Machine-learning estimates, not calculations

Compound	Theory	Remark	Separation work [J/m2]
P42/mnm RuO2(110) on P4/mmm Ca3BN3(110)	estimated r2SCAN+rVV10	this method failed a lab check: work of separation	2.2
Fd-3m HfMo2(100) on P-421c Pd4Se(001)	estimated r2SCAN+rVV10	-	5.5
Cmcm SrSn(010) on P63/mmc Co(10-10)	estimated r2SCAN+rVV10	-	1.7
CrB-type tantalum monoboride (111)/cubic HfRu (100)	estimated r2SCAN+rVV10	-	5.4
hexagonal molybdenum disulfide (0001)/α-SnWO4 (010)	estimated r2SCAN+rVV10	-	0.2
cubic zirconium nitride (100)/trigonal lanthanum oxide (0001)	estimated r2SCAN+rVV10	this method failed a lab check: work of separation	1.6
β-Mo2N (001)/rhombohedral trinickel diselenide (01-12)	estimated r2SCAN+rVV10	-	2.1
B27-TiB (001)/perovskite Ti3AlN (100)	estimated r2SCAN+rVV10	-	5.9